Estimates, from a fitted model

# ML-estimated bulk modulus B [GPa]; ML-estimated room-temperature thermal conductivity [W/(m K)]; ML-estimated ΔH_f [eV/atom]; ML-estimated Debye θ [kelvin]; ML-estimated atomic volume [Å³]
Ni2InAl2 (P4/mbm) | 120 68 -0.47 407 14.84
BiAuO2 | 86 2.17 -0.79 187 17.32
Pr2Ti2O7 | 169 1.76 -3.62 500 12.41
Sm2SrGa2O7 | 159 2.81 -3.11 496 12.46
NiH2SeO5 | 54 3.06 -1.04 403 10.27
Li3CaSiNO7 (P21/m) | 65 1.71 -2.30 560 10.29
CdH12MoO10 | 24.2 1.21 -1.18 312 9.68
GaB2Mo5 | 264 22.8 -0.33 480 12.79
Gd3YH12 | 77 3.61 -0.62 423 10.10
CsEuFe4Sb4 | 39.4 1.68 -0.34 206 24.5
CdIn2Te0.4Se3.6 | 33.8 1.50 -0.65 179 29.0
Ti1.48Fe1.52O4 (Fd-3m) | 166 3.62 -2.51 521 10.65
ZrSb | 95 10.4 -0.90 300 23.9
Zn0.75Sb0.25 | 51 27.5 -0.04 223 20.6
Zn2Al2O5 | 181 9.6 -2.73 589 10.26
Ce3Mg2V3O14 | 101 2.33 -3.18 434 13.38
In0.28Fe0.72O2 (P42/mnm) | 175 8.0 -1.39 524 10.53
Mg3Fe | 55 15.6 0.07 396 18.74
Nb2SnS | 136 13.1 -0.67 288 18.23
Nb2CdO6 | 151 2.70 -2.58 421 12.17
Se2CH3S2N2O3 | 14.3 1.42 -0.29 215 14.28
Pb2CoO2Cl2 | 40.9 1.13 -1.27 185 19.77
ErGa2Ni5 | 146 19.0 -0.49 348 13.40
CeSbPd2 | 99 7.1 -0.95 196 20.8